Estimates for ideal, clean interfaces

Compound	Method	Remark	Interfacial work of separation [J m⁻²]
Pnma BaSi2O5(100)/I4/mmm Bi2O2Se(101)	ML-predicted r2SCAN+rVV10	-	0.45
Pm-3m YPt3(100)/P6_3mc CuI(10-10)	ML-predicted r2SCAN+rVV10	this method failed a lab check: work of separation	1.75
I4/mcm Mo5Si3(110)/Fddd RuGa2(111)	ML-predicted r2SCAN+rVV10	this method failed a lab check: work of separation	3.12
Pnma Co2Si(101)/P6_3/mcm Ti5Si3(10-11)	ML-predicted r2SCAN+rVV10	-	4.75
P6_3/mmc Hf(10-10)/C2/c GdNbO4(010)	ML-predicted r2SCAN+rVV10	this method failed a lab check: work of separation	2.29
Ir(111) on BeAl2O4(101) (olivine structure)	ML-predicted r2SCAN+rVV10	this method failed a lab check: a work of adhesion's change between two substrates	1.27
Cmcm FeAl6(111)/C2/c Nb2O5(001)	ML-predicted r2SCAN+rVV10	this method failed a lab check: work of separation	1.41
P6_3/mmc NbSe2(0001)/P-3m1 AgScSe2(10-12)	ML-predicted r2SCAN+rVV10	this method failed a lab check: work of separation	0.43
Pm-3m BaNbO3(111)/Fm-3m Na2Te(111)	ML-predicted r2SCAN+rVV10	this method failed a lab check: work of separation	0.6
Cmcm ZrGe2(010)/I4/mcm Ir3Si(110)	ML-predicted r2SCAN+rVV10	-	5.5
P21/m TiS3(10-1) on Fm-3m CeO2(111)	ML-predicted r2SCAN+rVV10	-	0.62
Im-3m W(100)/P4_2/mnm MgSb2O6(100)	ML-predicted r2SCAN+rVV10	this method failed a lab check: work of separation	4.09
P6_3/mmc Cd(0001)/I-4 Ni3P(100)	ML-predicted r2SCAN+rVV10	-	1.94
Ia-3 La2O3(110)/P-3m1 BaMg2Bi2(10-11)	ML-predicted r2SCAN+rVV10	-	1
Na(110) on top of Ta-terminated ε-Fe2N-structured Ta2N(10−11)	ML-predicted r2SCAN+rVV10	this method has passed no lab check, and failed one on pairs that react	1.59
Fm-3m Pd(110)/I4/mcm W5Si3(110)	ML-predicted r2SCAN+rVV10	-	4.79